{"compound": "HfGeO₄ (001) (scheelite type) covered by Pd (001)", "method": "ML-r2SCAN+rVV10 with HSE06 band edges", "ΦBn [eV]": 2.32}
{"compound": "solid solution of germanium in copper at a temperature of 900 K", "method": "ML-DFT (r2SCAN)", "grain-boundary segregation free energy ΔG_seg [eV]": -0.37}